ML-r2SCAN meta-GGA predicts that Tl2TaVSe4 (space group P-6m2) has an energy of formation of -0.77 eV per atom. ML-r2SCAN meta-GGA predicts that triclinic Dy4 Hf1 Mo3 O14 (space group P-1) has a mean electron mass of 2.62 electron masses. ML-HSE06+SOC predicts that InP/In0.75Al0.25As0.6875Sb0.3125 on GaSb(001) (remark: this method failed a lab check) has an electron barrier from the first layer into the second of -0.03 eV. ML-r2SCAN meta-GGA gives monoclinic Bi1 Cu3 O6 Rh2 (space group C2/m) a hole mass of 2.73 m_e. ML-r2SCAN+rVV10 with HSE06 band edges gives Pm-3m ZrRu(100) on F-43m CdTe(110) (remark: this method failed a lab check) an electron barrier of 0.18 eV. ML-r2SCAN+rVV10 with HSE06 band edges predicts that monolayer SnSe2 on TiN(100) (remark: this method failed a lab check) has an electron barrier of 0.01 eV. ML-r2SCAN and r2SCAN+rVV10 predicts that Na6Sn4BiBS10 (space group P-1) has an electronic permittivity of 6.72. ML-r2SCAN+rVV10 gives Ge–P–Se glass (8 at.% Ge, 43 at.% P and 49 at.% Se) (remark: a learned potential made the glass) a Young's modulus of 17.2 GPa. ML-r2SCAN meta-GGA predicts that the (100) surface of Sr2AlNbO6 (space group Pna21) has an ionization potential of 5.93 eV. ML-HSE06+SOC predicts that the In0.1875Al0.75Ga0.0625As/In0.3125Ga0.6875As0.1875P0.8125 heterojunction, coherently strained to (001)-oriented InP (remark: this method failed a lab check) has an electron barrier from the first layer into the second of -0.33 eV. ML-r2SCAN meta-GGA predicts that a dilute Nb dopant in bcc Cr has a heat of solution from its element of 0.77 eV. ML-r2SCAN+rVV10 predicts that orthorhombic Sn3 Te4 Tl2 (001) (space group Ibam) has a surface energy of 0.29 J/m².